Estimates from a network trained on simulations for real and hypothetical materials.

[ML-r²SCAN, quasi-harmonic to first order] Cu2Rh6Bi3Si2 (space group I-43m): mean linear thermal expansion at 300 K by r2SCAN = 11.1 10⁻⁶/K
[ML-RPBE] monoclinic Pt5Hf5Cr2 (space group C2/m), (311) slab: adsorption energy of O by RPBE = -2.47 eV
[ML-r²SCAN+rVV10 and PBEsol] KScTe2 (space group R-3m): static dielectric constant = 14.7
[an ML model of a dielectric-dependent hybrid + SOC] NaSbO3/BiSc0.5Lu0.5O3 interface, coherently strained to (001)-oriented SrTiO3 (remark: this method failed a lab check): electron barrier from the first layer into the second = 2.07 eV